Estimates, from a fitted model

ML-estimated Debye temperature θ_D [kelvin]:
CeZnSn: 262
Ba0.85Rh4As3Se9: 239
GeAg2As2: 199
Ti3Pd: 348
Bi2Ni: 158
TiMn1.96Lu0.04: 464
NiGeRh2: 313
ZrV2Al4: 569